Compound, Symmetry, Method, Average effective mass of holes [mₑ]
Zn3Fe4O9, "Cmm2, No. 35", "an ML model of a calculation of effective masses (r2SCAN on HSE06's structure, without spin-orbit coupling)", 3.22